# Approximate values from a learned model for materials that may not exist

ZrW2O8 (Pmn21), (010) surface by ML-RPBE -> RPBE-calculated hydrogen adsorption energy ΔE_H* 0.5 eV
ThFeGe₂ (thorium iron germanide) (P2₁/m), (110)-oriented surface by ML-RPBE -> adsorption energy of HCOO calculated with the RPBE functional -2.5 eV